Surrogate-model predictions

formula, space group, case, method, pair binding energy for As_Ge⁺ + Liᵢ⁺ + 2 e⁻ -> (As_Ge–Liᵢ)⁰ (energy cost of separating the pair) [eV]
diamond-cubic germanium, Fd3̄m, Li interstitial neighboring As on a lattice site, estimated HSE06, 0.05